{"formula": "NaTa0.25Nb0.75O3/BaSn0.25Ti0.75O3 heterostructure on a (001) Ba0.5Pb0.5TiO3 substrate", "xc": "an ML model of a dielectric-dependent hybrid+SOC", "remark": "this method failed a lab check", "E_v(NaTa0.25Nb0.75O3) - E_v(BaSn0.25Ti0.75O3) [eV]": 0.05}
{"formula": "Ni2 P2 Ti1 Zr1", "sg": "I-42d", "xc": "ML-r2SCAN", "E_f [eV/atom]": -1.07}
{"formula": "Cs3 F6 O1 P1", "sg": "P4/mbm", "case": "(211) surface plane", "xc": "ML-r²SCAN+rVV10", "VBM depth below vacuum [eV]": 4.71}
{"formula": "monolayer GaTe on As(0001)", "xc": "ML-r²SCAN+rVV10", "ideal work of separation (unrelaxed) [J/m2]": 0.21}
{"formula": "NbSi2 on top of GaN(0001)", "xc": "ML-r²SCAN with HSE06 band edges", "remark": "this method failed a lab check", "E_c − E_F at the interface [eV]": 0.83}
{"formula": "ZrSe3(001) [P21/m]/ZnSb2O6(100) [P42/mnm] interface", "xc": "ML-r²SCAN+rVV10", "remark": "this method failed a lab check", "W_sep [J/m2]": 0.29}
{"formula": "O2 Rb2 Te1", "sg": "Cmc21", "xc": "ML-HSE06", "predicted band gap [eV]": 3.09}
{"formula": "Ba4 Hf3 O18 Ti1 W2", "sg": "Pm", "xc": "ML-r²SCANh", "ε_s": 39.8}
{"formula": "Ga2 Mo3 O12", "sg": "Pbcn", "case": "V(O)^0, O-rich growth conditions", "xc": "ML-r2SCAN", "defect formation energy [eV]": 4.83}
{"formula": "Ba1 P2 Zr1", "sg": "Cmce", "xc": "ML-r2SCAN", "E_f [eV/atom]": -1.35}
{"formula": "Hf1 Se4 U2", "sg": "Cmmm", "xc": "ML-r2SCAN", "Drude plasma frequency [eV]": 2.04}
{"formula": "Ga2 O5 Zr1", "sg": "Cmcm", "xc": "ML-r²SCAN0", "electronic part of the relative permittivity (ε_el)": 3.52}
{"formula": "P4 Y1 Zr6", "sg": "P-6", "case": "(10-11) surface plane", "xc": "ML-r2SCAN", "specific surface energy [J/m2]": 1.73}
{"formula": "Ga4TeSe3", "sg": "P3m1", "xc": "ML-HSE06", "predicted band gap [eV]": 1.30}
{"formula": "CaGaSBr", "sg": "P3m1", "xc": "ML-r²SCAN+rVV10", "hole effective mass m_p* [m_0]": 0.64}
{"formula": "non-crystalline K0.44Si0.36B0.2O1.24", "xc": "ML-r²SCAN+rVV10", "remark": "a learned potential made the glass", "formation energy relative to the pure elements [eV/atom]": -2.63}